Machine-learning estimates, not calculations

According to surrogate r2SCAN+rVV10, CuGaSe₂(110) (I4̄2d) covered by ZrW₂(110) (Fd3̄m) (remark: this method failed a lab check: work of separation) has a work of separation of 3.08 J/m². According to surrogate r2SCAN+rVV10, CoAl(110) on GeO2(100) (rutile structure) (remark: this method failed a lab check: a work of adhesion's change between two substrates) has a work of separation of 1.58 J/m². According to surrogate r2SCAN+rVV10, Ba(110) on CeO2(110) (fluorite structure) (remark: this method failed a lab check: a work of adhesion's change between two substrates) has a work of separation of 1.91 J/m². At the surrogate r2SCAN+rVV10 level, BaTe₂(112) (I4/mcm) covered by W(110) (Pm3̄n) (remark: this method failed a lab check: work of separation) shows a work of separation of 2.24 J/m².